Machine-learning estimates, not calculations

A pair made of tellurium replacing nitrogen and an aluminum-site vacancy in AlN was studied in ML-HSE, where its binding energy (positive if they attract) (Te_N(+1) + v_Al(+1) → Te_N–v_Al(+2)) equals 5.34 eV. A pair made of boron replacing gallium and tantalum replacing gallium in GaN was studied in ML-HSE, where its binding energy (positive if they attract) (B_Ga(0) + Ta_Ga(+2) → B_Ga–Ta_Ga(+2)) equals 0.24 eV. Within ML-estimated HSE, a pair made of barium replacing germanium and phosphorus replacing germanium in α-quartz GeO$_2$ is found to have a binding energy (positive if they attract) (Ba_Ge(0) + P_Ge(+1) → Ba_Ge–P_Ge(+1)) of 1.23 eV. Within estimated HSE, a pair made of an oxygen-site vacancy and interstitial copper in monoclinic HfO$_2$ is found to have a binding energy (positive if they attract) (v_O(+2) + Cu_i(+1) → v_O–Cu_i(+3)) of 0.26 eV.